Estimated by a model fitted to DFT

R3̄m KLaTe₂(0001) on an I4₁/amd Mg₂NF(001) substrate; estimated r²SCAN+rVV10; separation work 0.32 J m-2